According to ML-r2SCAN meta-GGA, MgZnSiIrO6 (P-4b2) (remark: without LO-TO splitting) has a highest-frequency Γ mode without LO–TO splitting of 887 cm-1. At the ML-r2SCAN meta-GGA level, LuV2O6 (P-1) (remark: without LO-TO splitting) shows a highest-frequency Γ mode without LO–TO splitting of 883 cm-1. At the ML-HSE06 hybrid DFT level, ordered HgGe0.5Si0.5As2 (I-4) (remark: without LO-TO splitting) shows a highest-frequency Γ mode without LO–TO splitting of 380 cm-1. According to ML-r2SCAN meta-GGA, BaClF (P4/nmm) (remark: without LO-TO splitting) has a highest-frequency Γ mode without LO–TO splitting of 274 cm-1. According to ML-r2SCAN meta-GGA, LiAlB2O5 (Ima2) (remark: without LO-TO splitting) has a highest-frequency Γ mode without LO–TO splitting of 1412 cm-1. At the ML-r2SCAN meta-GGA level, Ca2GaSbO6 (P21/c) (remark: without LO-TO splitting) shows a highest-frequency Γ mode without LO–TO splitting of 753 cm-1. At the ML-r2SCAN meta-GGA level, LiCdBeGaO4 (Pc) (remark: without LO-TO splitting) shows a highest-frequency Γ mode without LO–TO splitting of 770 cm-1. At the ML-r2SCAN+U level, RbNiF3 (Pm-3m) (remark: without LO-TO splitting) shows a highest-frequency Γ mode without LO–TO splitting of 398 cm-1. According to ML-r2SCAN meta-GGA, KScW2O8 (C2/c) (remark: without LO-TO splitting) has a highest-frequency Γ mode without LO–TO splitting of 947 cm-1. At the ML-r2SCAN meta-GGA level, Ge(SeO3)2 (P21/c) (remark: without LO-TO splitting) shows a highest-frequency Γ mode without LO–TO splitting of 851 cm-1. At the ML-r2SCAN meta-GGA level, Sr2PtInO6 (P21/c) (remark: without LO-TO splitting) shows a highest-frequency Γ mode without LO–TO splitting of 709 cm-1. At the ML-r2SCAN+rVV10 level, Sr2ScAlSe5 (Cmc21) (remark: without LO-TO splitting) shows a highest-frequency Γ mode without LO–TO splitting of 435 cm-1.